orthorhombic rubidium lithium sodium hydride RbLi2NaH4 in Cmcm, No. 63 by ML-DFT-HSE06 -> estimated bandgap energy 4.63 eV
tetragonal lithium aluminum silver selenide Li2Al5Ag3Se10 in I4cm, No. 108 by ML-QSGW -> estimated bandgap energy 4.01 eV
monoclinic HgAg2SiS4 in Pc, No. 7 by ML-DFT-HSE06 -> estimated bandgap energy 2.01 eV
tetragonal platinum gallium boride PtGa2B4 in I4/m, No. 87 by ML-HSE06+D3 -> estimated bandgap energy 0.00 eV
orthorhombic Hg9Tl4AlSb6Br13 in Pbcm, No. 57 by ML-DFT-HSE06 -> estimated bandgap energy 1.79 eV
CaLa3V4O16 in Pmmm by ML-DFT-HSE06 -> estimated bandgap energy 0.00 eV
monoclinic titanium aluminum oxide TiAl2O5 in Cc, No. 9 by ML-HSEsol -> estimated bandgap energy 4.76 eV
hexagonal rubidium vanadium selenide RbVSe3 in P63mc, No. 186 by ML-HSEsol -> estimated bandgap energy 0.16 eV